Compound & Symmetry & Case & Theory & Remark & Result \\
\hline
glassy (ZnO)$_{0.863}$(In$_2$O$_3$)$_{0.053}$(SiO$_2$)$_{0.084}$ & - & - & ML-r2SCAN+rVV10 & a learned potential made the glass & formation energy -1.73 eV/atom \\
ZnO(000-1)/AuAl$_2$ interface & - & - & ML-r2SCAN with HSE06 band edges & this method failed a lab check & electron barrier 0.21 eV \\
glassy Ge$_3$Sb$_{41}$Se$_4$S$_{52}$ (at.%) & - & - & ML-r2SCAN & a learned potential made the glass & static dielectric constant 20.6 \\
MgCo$_2$Si & #123 & - & ML-PBEsol & - & bulk modulus 166 GPa \\
BaCo$_2$V$_2$O$_8$ & #13 & - & ML-r2SCAN+U & - & hole mass 9.0 m_e \\
CoSb on amorphous ZrO2 with 2 O/nm² between them & - & - & ML-r2SCAN & a learned potential made the glass & unrelaxed work of separation 1.14 J/m² \\
Al0.125Ga0.875As0.5P0.5/GaAs on InP(001) & - & - & ML-HSE06 with spin–orbit coupling & this method failed a lab check & hole barrier from the first layer into the second -0.16 eV \\
(021) AgPd$_5$ surface & #63 & - & ML-r2SCAN & - & surface energy 1.52 J/m² \\
ZnSnP2 & I-42d & Zn migration by the vacancy mechanism, charge: 2, path: the easiest & ML-r2SCAN+rVV10 on a learned potential's paths & - & migration barrier 1.79 eV \\
Fe(110) on Li-ended LiAlO2(101) (γ-LiAlO2 structure) & - & - & ML-r2SCAN+rVV10 with HSE06 band edges & - & electron barrier 2.19 eV \\
(111) Y$_2$PtTe$_2$ surface & #224 & - & ML-r2SCAN+rVV10 & - & surface energy 0.56 J/m² \\
NaLi$_7$Np$_4$Ge$_8$ & #187 & - & ML-r2SCAN & - & predicted band gap 0.00 eV \\
amorphous Si67Mg21Nb12 oxynitride with 46% N & - & - & ML-r2SCAN & a learned potential made the glass & static dielectric constant 9.3 \\
BaAsCl5 & Pbcm & - & ML-r2SCAN & - & static dielectric constant 8.9 \\
amorphous Sb21Ga11Ge7Se61 & - & - & ML-r2SCAN+D3 & a learned potential made the glass & predicted gap without tail states 1.66 eV \\
MgZn$_3$O$_4$ & #8 & $\mathrm{Cr_{Mg}}$ defect & ML-HSE06 & further charges may be stable & transition level above valence band (+1/0) 2.76 eV \\
KCa$_3$ & #221 & - & ML-PBEsol & - & resistivity at 300 K 13.7 μΩ cm \\
Ca$_2$Al$_2$Se$_5$ & #142 & - & ML-r2SCAN and r2SCAN+rVV10 & - & static dielectric constant 11.6 \\
amorphous Si20Se65S15 & - & - & an ML model of a learned potential & - & density 3.15 g/cm³ \\
BaSr6Ag2 & R3m & - & ML-r2SCAN & - & plasma frequency 1.87 eV \\
(20-1) Ta$_{17}$C$_9$N$_{10}$ surface & #12 & - & ML-r2SCAN & - & adsorption energy of H2O by r2SCAN -0.86 eV \\
glassy In$_{14}$Ge$_{31}$Te$_{18}$S$_{37}$ (at.%) & - & - & ML-r2SCAN+rVV10 & a learned potential made the glass & Young's modulus 31.9 GPa \\
VIr3 on Si(110), with segregated C & - & - & ML-r2SCAN & - & interface energy 0.10 J/m² \\
glassy As$_6$Se$_{82}$S$_{12}$ (at.%) & - & - & ML-r2SCAN+rVV10 & a learned potential made the glass & formation energy 0.08 eV/atom \\